Learned estimates of DFT results for real and hypothetical materials (not calculations):

Compound & Functional & Remark & Result \\
\hline
amorphous Sb73Sc27 oxynitride with 19% N & ML-DFT (r2SCAN) & a learned potential made the glass & predicted band gap (tail states included) 2.33 eV \\
amorphous Ti53As47 oxide & ML-hybrid DFT (HSE06) & a learned potential made the glass & predicted band gap (tail states included) 4.14 eV \\
amorphous Si41Sr40Al15Y4 oxide & ML-hybrid DFT (HSE06) & a learned potential made the glass & predicted band gap (tail states included) 5.31 eV \\
non-crystalline Mg$_{13.9}$Ta$_{13.9}$Si$_{7.8}$O$_{64.3}$ & ML-hybrid DFT (HSE06) & a learned potential made the glass & predicted band gap (tail states included) 5.03 eV \\
amorphous Ge55Al41La4 oxynitride with 15% N & ML-DFT (r2SCAN) & a learned potential made the glass & predicted band gap (tail states included) 3.03 eV \\
non-crystalline Al$_{15.2}$Y$_{12.8}$Sc$_{12}$O$_{60}$ & ML-hybrid DFT (HSE06) & a learned potential made the glass & predicted band gap (tail states included) 5.21 eV \\
non-crystalline Si$_{20.8}$Sc$_{15.1}$O$_{64.2}$ & ML-hybrid DFT (HSE06) & a learned potential made the glass & predicted band gap (tail states included) 5.59 eV \\
non-crystalline Si–La–Al–Ti–O–N (13.2 at.% Si, 12.8 at.% La, 7.6 at.% Al, 6.4 at.% Ti, 39.5 at.% O and 20.4 at.% N) & ML-DFT (r2SCAN) & a learned potential made the glass & predicted band gap (tail states included) 2.51 eV \\
non-crystalline GeSiSbTeSe (atomic ratio Ge:Si:Sb:Te:Se = 14:11:4:7:64) & ML-r²SCAN+D3 & a learned potential made the glass & predicted band gap excluding tail states 1.73 eV \\
non-crystalline GeSbTeSe (atomic ratio Ge:Sb:Te:Se = 37:10:7:46) & ML-r²SCAN+D3 & a learned potential made the glass & predicted band gap excluding tail states 1.36 eV \\
non-crystalline Si–Al–O–N (26.8 at.% Si, 9.4 at.% Al, 56.2 at.% O and 7.7 at.% N) & ML-DFT (r2SCAN) & a learned potential made the glass & predicted band gap (tail states included) 4.14 eV \\
amorphous La63Al37 oxide & ML-DFT (r2SCAN) & a learned potential made the glass & predicted band gap (tail states included) 3.98 eV \\